{"compound": "SrNbON₂", "space_group": "#1", "method": "ML-r2SCAN meta-GGA", "estimated band gap E_g [eV]": 1.26}
{"compound": "Fe–Ni–B metallic glass (69 at.% Fe, 24 at.% Ni and 7 at.% B)", "method": "ML-r2SCAN meta-GGA", "remark": "a learned potential made the glass; the modulus is about 15% above a fully relaxed glass's", "tensile modulus [GPa]": 144}
{"compound": "calcium tin fluoride CaSnF₆", "space_group": "#148", "method": "ML-r2SCAN meta-GGA", "ΔH_f [eV/atom]": -3.32}
{"compound": "Sb₂Te₃ monolayer in contact with Ag(111)", "method": "ML-r²SCAN+rVV10", "work of separation without relaxation [J m⁻²]": 0.83}